# Learned estimates of DFT results for materials that may not exist (not calculations)

| Formula | Symmetry | Functional | Highest phonon frequency ω_max [cm⁻¹] |
|---|---|---|---|
| Gd2NBr3 | C2/m | ML-r²SCAN | 567 |
| ScTl8KTe6 | I4/m | ML-r²SCAN | 180 |
| AlGe2TaO6 | P1 | ML-r2SCAN+U | 892 |
| paraelectric hexagonal GaYO3 | - | ML-r²SCAN | 728 |
| CaLaAsSe | R3m | ML-r2SCAN+rVV10 | 239 |
| HfCr2 | P63/mmc | ML-r²SCAN | 319 |
| Tl2TaNpY3O11 | I-4c2 | ML-r²SCAN | 805 |
| Sm2NdSbP2O12 | I-4 | ML-r²SCAN | 1081 |